Estimates, from a fitted model

Columns: ML-estimated electrical resistivity [μΩ cm]; ML-estimated heat of formation [eV per atom]; ML-estimated atomic volume Ω [Å³]; ML-estimated θ_D [K]
Ni2ErB2Ge | 56, -0.58, 12.15, 393
Ta$_{2}$CS | 53, -0.89, 13.78, 358
Ge2Ni3S2 | 50, -0.39, 14.58, 330
Au$_{5}$Co$_{2}$ | 17.3, 0.10, 15.35, 199
Ni$_{3}$Ir | 12.5, 0.01, 11.82, 395
C$_{3}$P$_{4}$Pt$_{9}$ | 88, -0.12, 14.07, 194
TaRu2 (P63/mmc) | 64, -0.21, 15.00, 341
CoBiAsO | 95, -0.67, 17.71, 222